Surrogate-model predictions

estimated r2SCAN+rVV10 gives P63/mmc Ti2GaN(10-10) on Fd-3m YPt2(110) a work of separation of 2.1 J/m².
estimated r2SCAN+rVV10 gives cubic TaC(100) with a cubic TbHg(110) overlayer a work of separation of 2.2 J/m².
estimated r2SCAN+rVV10 predicts that Pm-3m LaPd3(110) on P63/mmc AgAlO2(10-10) (remark: this method failed a lab check: work of separation) has a work of separation of 1.5 J/m².
estimated r2SCAN+rVV10 predicts that trigonal SrMg₂As₂(0001) with a cubic HfW₂(100) overlayer (remark: this method failed a lab check: work of separation) has a work of separation of 2.7 J/m².
estimated r2SCAN+rVV10 gives cubic TaIr₃(111) with an orthorhombic Co₂Si(001) overlayer a work of separation of 4.6 J/m².
estimated r2SCAN+rVV10 predicts that tetragonal Mn₂Au(001) with a rhombohedral Bi(01-12) overlayer has a work of separation of 2.2 J/m².
estimated r2SCAN+rVV10 predicts that Fm-3m Cu(110) on P-62m Pd2Si(10-10) has a work of separation of 3.3 J/m².
estimated r2SCAN+rVV10 predicts that orthorhombic In₄Se₃(010) with a rock-salt KH(100) overlayer has a work of separation of 0.3 J/m².
estimated r2SCAN+rVV10 predicts that antiperovskite Sr₃BiN(100) with a hexagonal Nb₃Te₄(10-10) overlayer (remark: this method failed a lab check: work of separation) has a work of separation of 1.5 J/m².
estimated r2SCAN+rVV10 gives TiO₂(100) [P4₂/mnm] with a tetragonal NbP(001) overlayer (remark: this method failed a lab check: work of separation) a work of separation of 2.2 J/m².
estimated r2SCAN+rVV10 predicts that cubic LaP(100) with a hexagonal TiSe(10-10) overlayer (remark: this method failed a lab check: work of separation) has a work of separation of 0.5 J/m².
estimated r2SCAN+rVV10 predicts that rhombohedral MgCO₃(10-14) with a fcc Pb(100) overlayer (remark: this method failed a lab check: work of separation) has a work of separation of 0.3 J/m².
estimated r2SCAN+rVV10 predicts that orthorhombic Nb₂C(201) with a fcc Cu(110) overlayer has a work of separation of 3.7 J/m².
estimated r2SCAN+rVV10 gives CdSb-type ZnAs(100) with an orthorhombic antiperovskite Ba₃GeO(010) overlayer a work of separation of 1.2 J/m².
estimated r2SCAN+rVV10 predicts that tetragonal Ca₂ZnN₂(110) with a tetragonal Sn(100) overlayer (remark: this method failed a lab check: work of separation) has a work of separation of 1.1 J/m².
estimated r2SCAN+rVV10 predicts that C2/m Pt3Si(10-1) on Pm-3m PrMg(110) has a work of separation of 3.6 J/m².
estimated r2SCAN+rVV10 gives Cu3Au-type PaIr₃(100) with a cubic TaIr₃(111) overlayer a work of separation of 5.1 J/m².
estimated r2SCAN+rVV10 predicts that orthorhombic MoO₃(100) with a trigonal BaMg₂P₂(0001) overlayer has a work of separation of 1 J/m².
estimated r2SCAN+rVV10 gives orthorhombic ZnSiN₂(100) with a cubic TmMg(100) overlayer (remark: this method failed a lab check: work of separation) a work of separation of 3 J/m².
estimated r2SCAN+rVV10 predicts that monoclinic Ta₂Te₃(20-1) with a hexagonal Tc(10-11) overlayer has a work of separation of 1.6 J/m².
estimated r2SCAN+rVV10 predicts that tetragonal Hf₅Te₄(110) with a fcc Rh(100) overlayer has a work of separation of 3 J/m².
estimated r2SCAN+rVV10 predicts that cubic PbSe(111) with an orthorhombic YGe(010) overlayer (remark: this method failed a lab check: work of separation) has a work of separation of 1.4 J/m².
estimated r2SCAN+rVV10 predicts that CuPd(110) bonded to VB(111) (remark: this method has passed no lab check, and failed one on pairs that react) has a work of separation of 4.1 J/m².
estimated r2SCAN+rVV10 gives rhombohedral Bi₂Te₃(0001) with a rhombohedral Y₂C(0001) overlayer (remark: this method failed a lab check: work of separation) a work of separation of 2 J/m².
estimated r2SCAN+rVV10 predicts that fcc Pt(100) with a trigonal PtSe₂(0001) overlayer has a work of separation of 1.8 J/m².
estimated r2SCAN+rVV10 gives rhombohedral Bi₂Te₂S(0001) with an orthorhombic YSi(010) overlayer (remark: this method failed a lab check: work of separation) a work of separation of 1.2 J/m².
estimated r2SCAN+rVV10 predicts that P63/mmc VP(10-10) on Pca21 PtGeSe(010) (remark: this method failed a lab check: work of separation) has a work of separation of 1.1 J/m².
estimated r2SCAN+rVV10 gives Cu(001) bonded to PtSi(210) (remark: this method has passed no lab check, and failed one on pairs that react) a work of separation of 2.7 J/m².
estimated r2SCAN+rVV10 predicts that orthorhombic InPO₄(001) with an α2-Ti₃Al(10-10) overlayer (remark: this method failed a lab check: work of separation) has a work of separation of 3.5 J/m².
estimated r2SCAN+rVV10 predicts that Cc Cu2GeSe3(010) on Pnma YScO3(100) has a work of separation of 1.2 J/m².
estimated r2SCAN+rVV10 predicts that Pnma PbBr2(001) on Pnma TlAgTe(100) has a work of separation of 0.5 J/m².
estimated r2SCAN+rVV10 predicts that tetragonal Ta₂Se(001) with a tetragonal Hf₃Si₂(110) overlayer has a work of separation of 2 J/m².